ML-HSE06 predicts that CdHfTa<sub>2</sub>S<sub>8</sub> in C2/c has a clamped-ion dielectric permittivity ε(∞) of 8.0.
ML-r²SCAN on a learned potential's paths gives interstitial Pd diffusion in Ga<sub>2</sub>Ag<sub>5</sub>Pd<sub>3</sub>Au<sub>16</sub> in C2/m (path: the easiest) a migration energy of 0.5 eV.
ML-r²SCAN with HSE06 band edges gives S on Te's site in Ce2Te5 in Pbcn (in the growth that favours it most) (remark: further charges may be stable) an E<sub>form</sub> (E<sub>F</sub> at midgap) of 0.3 eV.
ML-r²SCAN predicts that Bi<sub>2</sub>DyO<sub>4</sub>F in P-1 has a m<sub>h</sub>* of 2.2 m0.
ML-r²SCAN, quasi-harmonic to first order gives MgRa<sub>3</sub>TiLa<sub>3</sub>V<sub>3</sub>O<sub>18</sub> in P-6c2 a r²SCAN orientation-averaged coefficient of linear thermal expansion at 300 K of 10 ppm/°C.
an ML model of a learned potential gives amorphous Ge25Si12Se63 a mass density of 3.8 g/cm³.
ML-r²SCAN predicts that amorphous silicon aluminum oxynitride (Si<sub>0.62</sub>Al<sub>0.38</sub>O<sub>1.061</sub>N<sub>0.499</sub>) (remark: a learned potential made the glass) has an energy of formation per atom of -2.3 eV atom⁻¹.
ML-r²SCAN+rVV10 with HSE06 band edges gives PtCoO<sub>2</sub>(0001)/SnO<sub>2</sub>(100) (remark: this method failed a lab check) a Φ<sub>Bn</sub> of 0.3 eV.
ML-r²SCAN gives the (0001) face of SrCaCu<sub>2</sub> in P6<sub>3</sub>/mmc a ΔE<sub>ads</sub>(NH<sub>3</sub>) at the r²SCAN level of -0.7 eV.
ML-r²SCAN+rVV10 predicts that C<sub>4</sub>H<sub>7</sub>CdN<sub>3</sub>La<sub>6</sub>S in P-1 has a formation enthalpy of -0.9 eV atom⁻¹.
ML-HSE06 gives the (100) face of ZnSb<sub>2</sub> in I4<sub>1</sub>22 (from the bulk band edges) a valence band maximum below the vacuum level of 4.9 eV.
ML-HSE06 gives K<sub>2</sub>MgGeTe<sub>4</sub> in I-42m an estimated band-gap energy of 1.3 eV.
ML-r²SCAN predicts that the (102) face of Ti<sub>2</sub>Al in I4/mcm has a workfunction of 4.0 eV.
ML-r²SCAN+rVV10 on a learned potential's paths predicts that interstitial Te diffusion in Mg<sub>7</sub>ZnTe<sub>8</sub> in F-43m (path: the easiest) has a migration energy of 0.3 eV.
ML-r²SCAN predicts that LuSb2O4I in C2/c has a conduction-band effective mass of 0.4 m0.
ML-r²SCAN gives the (100) surface of La3ZnSn3 in C2/m a workfunction of 2.8 eV.